Estimated by a model fitted to DFT

VP (101̄0)/MgCu₂ (100) | estimated r²SCAN+rVV10 | work of separation 2.24 J/m²
AgMg (110)/Sc₂Si₂O₇ (110) stack | estimated r²SCAN+rVV10 (remark: this method failed a lab check: a work of adhesion's change between two substrates) | work of separation 0.94 J/m²
LaMg₃ (100)/cubic LaAlO₃ (110) | estimated r²SCAN+rVV10 (remark: this method failed a lab check: work of separation) | work of separation 1.29 J/m²
Sc₄C₃ (110)/tetragonal BaTiO₃ (110) | estimated r²SCAN+rVV10 | work of separation 2.15 J/m²
KErTe₂ (101̄4)/Ca₂Si (100) | estimated r²SCAN+rVV10 | work of separation 0.87 J/m²
P-4m2 InGaP2(112) [zincblende (110)] on Pnma SrTa2O6(001) | estimated r²SCAN+rVV10 | work of separation 0.55 J/m²
Mo₃Ga (111)/SrF₂ (111) | estimated r²SCAN+rVV10 (remark: this method failed a lab check: work of separation) | work of separation 1.46 J/m²
NbO (110)/BaS (100) | estimated r²SCAN+rVV10 (remark: this method failed a lab check: work of separation) | work of separation 0.74 J/m²
hexagonal Co (101̄1)/Nb₃Sn (111) | estimated r²SCAN+rVV10 | work of separation 3.84 J/m²
CuAl₂ (101)/BaZnOS (010) | estimated r²SCAN+rVV10 (remark: this method failed a lab check: work of separation) | work of separation 0.68 J/m²
Ti₅Te₄ (110)/Hf₃Te₂ (001) | estimated r²SCAN+rVV10 | work of separation 0.36 J/m²
BaSnO₃ (100)/LaOF (101) | estimated r²SCAN+rVV10 | work of separation 1.33 J/m²